Machine-learning estimates, not calculations

Q: What does surrogate HSE06 give for a nearest-neighbor pair of a N atom at an interstitial site and C in place of one N atom in wurtzite GaN?
A: The binding energy for C_N(0) + N_i(+2) → C_N–N_i(+2) is 3.02 eV.